Machine-learning estimates, not calculations

Within surrogate HSE06 hybrid DFT, a nearest-neighbor Ba_Ga–Cu_i pair in β-gallium sesquioxide [C2/m] is found to have a binding energy (positive if they attract) (Ba_Ga(+1) + Cu_i(+2) → Ba_Ga–Cu_i(+3)) of -0.33 eV.

Within ML-estimated HSE06 hybrid DFT, a nearest-neighbor Bi_Si–Mn_Si pair in elemental silicon-I is found to have a binding energy (positive if they attract) (Bi_Si(+1) + Mn_Si(-1) → Bi_Si–Mn_Si(0)) of 0.92 eV.

A nearest-neighbor Ti_Si–Mn_i pair in beta-trisilicon tetranitride [P63/m] was studied in ML-predicted HSE06 hybrid DFT, where its binding energy (positive if they attract) (Ti_Si(-1) + Mn_i(0) → Ti_Si–Mn_i(-1)) equals 0.89 eV.

Within ML-estimated HSE06 hybrid DFT, Nb on Al's site next to interstitial C in alpha-Al2O3 [R-3c] is found to have a binding energy (positive if they attract) (between neutral defects) of 2.44 eV.